Ni8SiSb2 in C2/m was studied in ML-DFT-r2SCAN, where its interband imaginary permittivity ε″ at 5 eV equals 8.5.
Within ML-DFT-r2SCAN, Sr2PtIn6 in P-3m1 is found to have an ε2 at 633 nm of 15.0.
Within ML-r2SCAN+rVV10, Sb2Te2Se in R3m is found to have a largest phonon frequency in the Brillouin zone of 189 cm⁻¹.
Within ML-DFT-r2SCAN, GaIrAu6 in R-3m is found to have an average interband dielectric loss factor ε″ over the 800–2500 nm band of 40.5.
Within ML-r2SCAN + spin-orbit coupling, C7H12AgFN2O7S in P-1 is found to have a r2SCAN+SOC band gap of 2.81 eV.
IrPdPtV in Pmmm was studied in ML-DFT-r2SCAN, where its elastic stiffness C13 equals 197 GPa.
Within ML-DFT-r2SCAN, Pd4SeS3 in P-4m2 is found to have a max. longitudinal piezo voltage constant g of 22 mV m/N.
non-crystalline (GeO2)0.615(P2O5)0.179(La2O3)0.103(CaO)0.103 was studied in ML-r2SCAN+rVV10 (remark: a learned potential made the glass), where its mean number of nearest neighbours around a cation equals 4.85.
Ag2In2TiS6 in P-31m (at 300 kelvin) was studied in ML-DFT-r2SCAN, where its heat-carrier mean free path (median) equals 2.38 nm.
Sc9PtAu in Pnma was studied in ML-DFT-r2SCAN, where its abs. cross section per particle volume (small sphere in water, 700–1350 nm) equals 5.20 μm²/μm³.
Within ML-r2SCAN+rVV10, Y6Sc3C2N6 in P-31m is found to have an electronic density of states at the Fermi level N(EF) of 0.123 per eV per atom.
Within ML-DFT-r2SCAN, Y2Cu4AuGa3 in P-4m2 is found to have an energy of cohesion of 4.02 eV per atom.
Within ML-HSE06 + spin-orbit coupling, Si0.0625Ge0.9375/AlAs0.125P0.875 on Si0.71875Ge0.28125(110) is found to have a predicted band gap of the second layer of 2.05 eV.
Within ML-DFT-r2SCAN, CrFe4Cu in P4/mmm is found to have an interband imaginary permittivity ε″ at 1.5 eV of 31.5.
Within ML-DFT-r2SCAN, Mg(SeCN)2(0 1 0) surface in P-1 is found to have an occupied surface-state level above the bulk VBM of 0.217 eV.
Y3Hf2InIr9 in P-43m was studied in ML-DFT-r2SCAN, where its real part of the dielectric function at 633 nm equals 2.0.
Within ML-DFT-r2SCAN, Sc4MgC2Sn in P-6m2 is found to have a R at λ = 633 nm of 49.0 %.
Within ML-DFT-HSE06, Mg-site Co in Mg2Ge in Fm-3m (remark: further charges may be stable) is found to have a (−1/0) level's depth below the conduction band minimum of 0.17 eV.
Within ML-r2SCAN+rVV10 and r2SCAN, K2Te in P63/mmc is found to have a mean polar LO phonon energy of 15.7 meV.
Sr2GeO2S2 in P21/m (at 300 kelvin) was studied in ML-r2SCAN+rVV10, where its lattice thermal conductivity along the c axis equals 2.28 W/(m·K).
Within ML-r2SCAN+rVV10, amorphous Hf–Si–Al–O–N (22 at.% Hf, 15.9 at.% Si, 2.9 at.% Al, 17.2 at.% O and 42 at.% N) (remark: a learned potential made the glass) is found to have an average bond length of 2.006 angstrom.
RbNd2LiS4 in Cmcm was studied in ML-DFT-r2SCAN, where its density of states effective mass of holes equals 2.43 mₑ.
Within ML-r2SCAN with HSE06 band edges, an Y-site vacancy in Y3LaO6 in R-3 (at the defect's most favorable μ limit) (remark: further charges may be stable) is found to have a formation energy in the 0 charge state with the Fermi level at the valence band maximum of 5.70 eV.
Within ML-DFT-r2SCAN, Ba3Co2SbO6F in Cmcm is found to have an electronic dipole polarizability of 27.7 Å³ per formula unit.